FeZrP$_2$O$_8$ (space group P$\bar{1}$) | ML-r2SCAN+U (remark: without LO-TO splitting) | highest zone-center phonon: 1182 cm-1